Estimated by a model fitted to DFT

When Liᵢ-Zn_Ge in diamond-cubic Ge is calculated with ML-HSE06, the binding energy Eb for Zn_Ge²⁻ + Liᵢ⁺ -> (Zn_Ge–Liᵢ)⁻ (isolated defects minus complex) is 0.71 eV.

When Br_N-As_B in h-BN is calculated with estimated HSE06, the binding energy Eb for As_B⁰ + Br_N²⁺ -> (As_B–Br_N)²⁺ (isolated defects minus complex) is 1.14 eV.

When Hᵢ-Nb_Ge in zinc-blende Si₀.₅Ge₀.₅ (F4̄3m) (atomically ordered alloy) is calculated with surrogate HSE06, the binding energy Eb for Nb_Ge⁺ + Hᵢ⁺ -> (Nb_Ge–Hᵢ)²⁺ (isolated defects minus complex) is 0.09 eV.

We ran surrogate HSE06 on Feᵢ-Na_Ti in rutile (TiO₂) and found that its binding energy Eb for Na_Ti⁻ + Feᵢ³⁺ -> (Na_Ti–Feᵢ)²⁺ (isolated defects minus complex) is 0.64 eV.

When Ti_Hf-Ta_Zr in ordered Hf₀.₅Zr₀.₅O₂ (Pc) (atomically ordered alloy) is calculated with ML-predicted HSE06, the binding energy Eb for neutral defects (isolated defects minus complex) is 1.31 eV.

When an interstitial vanadium atom adjacent to a Sc-for-Zn substitution in wurtzite ZnO is calculated with ML-predicted HSE06, the binding energy Eb for Sc_Zn⁺ + vanadiumᵢ²⁺ -> (Sc_Zn–vanadiumᵢ)³⁺ (isolated defects minus complex) is -0.95 eV.

When P_In-N_As in CuAu-I ordered In₀.₅Ga₀.₅As (atomically ordered alloy) is calculated with estimated HSE06, the binding energy Eb for N_As⁰ + P_In⁰ -> (N_As–P_In)⁰ (isolated defects minus complex) is 0.56 eV.

When B on C's site next to Bi on Si's site in 4H-SiC (P63mc) is calculated with ML-estimated HSE06, the binding energy Eb for B_C⁰ + Bi_Si⁺ -> (B_C–Bi_Si)⁺ (isolated defects minus complex) is 0.76 eV.

When Feᵢ-Vac_O in baddeleyite-type HfO₂ is calculated with ML-estimated HSE06, the binding energy Eb for Vac_O⁰ + Feᵢ⁰ -> (Vac_O–Feᵢ)⁰ (isolated defects minus complex) is 1 eV.

When Zn on Sn's site next to interstitial K in rutile SnO2 (P42/mnm) is calculated with ML-estimated HSE06, the binding energy Eb for Zn_Sn²⁻ + Kᵢ⁺ -> (Zn_Sn–Kᵢ)⁻ (isolated defects minus complex) is 1.38 eV.

We ran ML-predicted HSE06 on Clᵢ-Te_O in cubic Y₂O₃ (Ia3̄) and found that its binding energy Eb for Te_O⁰ + Clᵢ⁰ -> (Te_O–Clᵢ)⁰ (isolated defects minus complex) is 0.65 eV.

When C on Si's site next to interstitial Be in β-Si3N4 (P63/m) is calculated with ML-estimated HSE06, the binding energy Eb for C_Si²⁻ + Beᵢ⁰ -> (C_Si–Beᵢ)²⁻ (isolated defects minus complex) is 3.31 eV.

When Vac_O-Sb_Mg in MgO (Fm3̄m) is calculated with ML-HSE06, the binding energy Eb for Sb_Mg²⁺ + Vac_O⁺ -> (Sb_Mg–Vac_O)³⁺ (isolated defects minus complex) is 0.74 eV.

We ran ML-predicted HSE06 on Ta on Si's site next to interstitial F in ZrSiO4 (I41/amd) and found that its binding energy Eb for neutral defects (isolated defects minus complex) is 4.97 eV.

We ran estimated HSE06 on Se_P-Ga_In in zinc-blende InP and found that its binding energy Eb for EF at the CBM (isolated defects minus complex) is -0.01 eV.

We ran surrogate HSE06 on Vac_Al-Sn_Al in alpha-Al₂O₃ and found that its binding energy Eb for Sn_Al⁻ + Vac_Al³⁻ -> (Sn_Al–Vac_Al)⁴⁻ (isolated defects minus complex) is -0.5 eV.

We ran ML-estimated HSE06 on P_Si-Nb_Si in sinoite (Si₂N₂O) and found that its binding energy Eb for Nb_Si⁻ + P_Si³⁻ -> (Nb_Si–P_Si)⁴⁻ (isolated defects minus complex) is -0.59 eV.

When Naᵢ-Hᵢ in diamond cubic Si is calculated with ML-predicted HSE06, the binding energy Eb for EF at the VBM (isolated defects minus complex) is -0.32 eV.

We ran ML-estimated HSE06 on Niᵢ-Naᵢ in diamond (C) and found that its binding energy Eb for neutral defects (isolated defects minus complex) is 2.54 eV.

We ran ML-estimated HSE06 on Nb on W's site next to Ti on W's site in 2H-WSe2 (P63/mmc) and found that its binding energy Eb for Nb_W⁻ + Ti_W⁰ -> (Nb_W–Ti_W)⁻ (isolated defects minus complex) is -0.07 eV.

When Ga on Sn's site next to Mo on Sn's site in alpha-SnO (P4/nmm) is calculated with estimated HSE06, the binding energy Eb for neutral defects (isolated defects minus complex) is 0.6 eV.

We ran ML-estimated HSE06 on Cuᵢ-Nb_Si in α-quartz SiO₂ (P3₂21) and found that its binding energy Eb for neutral defects (isolated defects minus complex) is 2.66 eV.

We ran estimated HSE06 on In_Si-Cl_O in zircon-type HfSiO₄ and found that its binding energy Eb for Cl_O⁺ + In_Si⁰ -> (Cl_O–In_Si)⁺ (isolated defects minus complex) is 1.04 eV.

When Feᵢ-C_O in rutile GeO₂ (P4₂/mnm) is calculated with estimated HSE06, the binding energy Eb for C_O²⁻ + Feᵢ⁺ -> (C_O–Feᵢ)⁻ (isolated defects minus complex) is 1.89 eV.